Estimates for ideal, clean interfaces

[ML-predicted r2SCAN+rVV10] P-3m1 NiTe2(0001) on R-3m RbLaSe2(10-14) (remark: this method failed a lab check: work of separation): work of separation = 0.38 J/m²
[ML-predicted r2SCAN+rVV10] monoclinic MoO2(100)/MgCu2(111) interface: work of separation = 1.98 J/m²
[ML-predicted r2SCAN+rVV10] Ca(111)/cubic TaN(100) interface: work of separation = 1.46 J/m²
[ML-predicted r2SCAN+rVV10] Ir3Si(001)/body-centered cubic W(100) interface: work of separation = 6.52 J/m²
[ML-predicted r2SCAN+rVV10] I41/amd Sn(110) on I41/amd Mo2N(001): work of separation = 2.33 J/m²
[ML-predicted r2SCAN+rVV10] LaS(100)/Nd2S3(101) interface (remark: this method failed a lab check: work of separation): work of separation = 0.98 J/m²
[ML-predicted r2SCAN+rVV10] B13C2(01-15)/Hf(0001) interface: work of separation = 4.98 J/m²
[ML-predicted r2SCAN+rVV10] V(111)/cubic ZrO2(110) interface (remark: this method failed a lab check: work of separation): work of separation = 3.01 J/m²
[ML-predicted r2SCAN+rVV10] CuCl(110)/AlInN2(100) [wurtzite (11-20)] interface: work of separation = 1.11 J/m²
[ML-predicted r2SCAN+rVV10] R-3m RbLuO2(10-14) on R-3m Ca2PI(10-14): work of separation = 0.56 J/m²
[ML-predicted r2SCAN+rVV10] Ni(111) coating on FeSi-type CoSi(001) (remark: this method has passed no lab check, and failed one on pairs that react): work of separation = 3.96 J/m²
[ML-predicted r2SCAN+rVV10] Pt3Ge2(100)/PbI2(0001) [4H polytype] interface (remark: this method failed a lab check: work of separation): work of separation = 0.62 J/m²
[ML-predicted r2SCAN+rVV10] Im-3m Cr(100) on Pm-3m LaPb3(110): work of separation = 1.75 J/m²
[ML-predicted r2SCAN+rVV10] MgTi2O5(110)/Y2Ti2O7(100) interface: work of separation = 1.23 J/m²
[ML-predicted r2SCAN+rVV10] Pt3Ge(101)/SnSe(100) [Pnma] interface (remark: this method failed a lab check: work of separation): work of separation = 1.23 J/m²
[ML-predicted r2SCAN+rVV10] I4/mmm VNi3(001) on Im-3m Li(111): work of separation = 2.48 J/m²
[ML-predicted r2SCAN+rVV10] MnO(100)/YInO3(10-10) interface: work of separation = 1.48 J/m²
[ML-predicted r2SCAN+rVV10] Ag(001) coating on Fe2P-type Pd2Si(10−11) (remark: this method has passed no lab check, and failed one on pairs that react): work of separation = 2.15 J/m²
[ML-predicted r2SCAN+rVV10] I-42d SiO2(001) on Immm K2PtS2(001): work of separation = 0.78 J/m²
[ML-predicted r2SCAN+rVV10] MoB2(10-14)/TaGe2(10-11) interface: work of separation = 2.72 J/m²
[ML-predicted r2SCAN+rVV10] NbRu(101)/HfGe2(001) interface: work of separation = 3.77 J/m²
[ML-predicted r2SCAN+rVV10] Mo3Ge(100)/Pt(110) interface: work of separation = 5.43 J/m²
[ML-predicted r2SCAN+rVV10] Co(0001) coating on N-terminated antiperovskite-type Ti3AlN(111) (remark: this method has passed no lab check, and failed one on pairs that react): work of separation = 3.69 J/m²
[ML-predicted r2SCAN+rVV10] Cmce CoGe2(110) on Fm-3m Al(110): work of separation = 2.91 J/m²
[ML-predicted r2SCAN+rVV10] LaOS(110)/CdCN2(11-20) interface: work of separation = 0.8 J/m²
[ML-predicted r2SCAN+rVV10] Y3Ge4(001)/AlGaN2(100) [wurtzite (11-20)] interface (remark: this method failed a lab check: work of separation): work of separation = 2 J/m²
[ML-predicted r2SCAN+rVV10] Sr(001) coating on SiO2(110) (rutile type) (remark: this method failed a lab check: a work of adhesion's change between two substrates): work of separation = 1.33 J/m²
[ML-predicted r2SCAN+rVV10] hexagonal CdS(11-20)/CsPbF3(110) interface: work of separation = 0.41 J/m²
[ML-predicted r2SCAN+rVV10] Pm-3m CsAu(110) on F-43m CuI(110): work of separation = 0.43 J/m²
[ML-predicted r2SCAN+rVV10] NaTmS2(10-14)/Bi4Te3(10-11) interface: work of separation = 0.46 J/m²
[ML-predicted r2SCAN+rVV10] Rh(111)/ZrTe3(001) interface: work of separation = 1.83 J/m²
[ML-predicted r2SCAN+rVV10] Zr5Al3C(10-10)/ScVO4(101) interface (remark: this method failed a lab check: work of separation): work of separation = 1.86 J/m²